Estimates for ideal, clean interfaces

When Ag2BaSnS4(100)/MgTe(11-20) is calculated with ML-r2SCAN+rVV10, the ideal work of separation (W_sep) is 0.73 J/m^2.

When Ag(111) in contact with wolframite-structured InTaO4(−111) is calculated with ML-r2SCAN+rVV10 (remark: this method failed a lab check: a work of adhesion's change between two substrates), the separation work is 0.77 J/m^2.

When BeSiN2(100)/PbO(100) is calculated with ML-r2SCAN+rVV10, the ideal work of separation (W_sep) is 0.87 J/m^2.

When WN(10-10)/NdZn(100) is calculated with ML-r2SCAN+rVV10, the ideal work of separation (W_sep) is 2.8 J/m^2.

When Mg2Sn(111)/SrSi6N8(010) is calculated with ML-r2SCAN+rVV10, the ideal work of separation (W_sep) is 1.15 J/m^2.

We ran ML-r2SCAN+rVV10 on TbAs(100)/Ta5B6(111) and found that its ideal work of separation (W_sep) is 2.27 J/m^2.

We ran ML-r2SCAN+rVV10 on LaNi2(110)/Rb2Se(110) (remark: this method failed a lab check: work of separation) and found that its ideal work of separation (W_sep) is 0.63 J/m^2.

When Sr(10-10)/CsS(101) is calculated with ML-r2SCAN+rVV10 (remark: this method failed a lab check: work of separation), the ideal work of separation (W_sep) is 1.8 J/m^2.